Estimates, from a fitted model

For each compound: ML-estimated thermal conductivity [W/m·K]; ML-estimated volume per atom [Å³ per atom]; ML-estimated Debye temperature [kelvin]; ML-estimated thermal expansion coefficient [×10⁻⁶ K⁻¹]
Co1 Ni2 O4: 7.2 9.71 434 10.3
Ge3 Mg3 O12 Sc2 (Ia-3d): 4.9 10.92 616 7.3
Br3 Sc1: 1.7 30.5 165 23.6
Rh2Au3: 58 15.61 232 11.4
Ag1 Al1 Pt2 S4: 2.3 19.10 228 6.5
La2 O9 S2: 3.4 13.15 406 11.4
Mn0.3Zn5.7S: 11 16.60 287 18.8
F6 I3 Sb1 Se1: 0.9 24.2 134 29.9
Fe2As3: 3.8 14.85 406 14.7
B1 K4 P3 Sr1: 1.4 30.0 219 27.5
Cu0.45Ag0.47Rb0.03InTe2: 1.4 31.4 173 8.4
Hf2 O1: 23 15.24 370 7.8
Al8 Gd9 Nd3 O30: 3.2 11.51 530 8.6
As0.62Si0.38: 10 20.9 288 13.7
Ag1 Cs1 I2 (I4/mcm): 0.27 41.2 99.5 33.9
F16 Ir2 Li4 Zr1: 1.6 11.83 304 20.2
Ca3.29Gd0.71Bi3: 1.4 31.7 191 16.2
Br3 Cs1 Rb2: 1.1 41.4 133 41.6
BeAl1.97Cr0.03O4: 27 8.20 1039 7.3
Pr4Mn2Sb5: 1.9 28.0 222 13.2
Nd5 Se4: 7.6 26.8 228 13.1
Tm6Mg(SiS7)2: 1.1 20.3 302 11.0
Br6 Ce1 Cs2: 0.61 37.6 125 30.5
As4 Ge3: 5.1 22.9 276 10.4
Cl3 Dy1 O12 (P6_3/m): 1.9 13.51 281 31.6
Al1 Ge1 Ni1: 59 14.70 415 12.4
Cd2 S4 Si1 (I-42m): 1.7 22.9 243 8.1
Au1 Lu1 Rh1: 25 18.18 223 11.4
NaLaSn2O6: 3.7 12.88 498 9.2
Fe0.04Co0.96 (P6_3/mmc): 100 11.17 450 12.8
Br1 H6 O4 P1: 1.1 11.48 258 31.6
Cr1 Ge1 S3: 3.6 19.46 293 11.4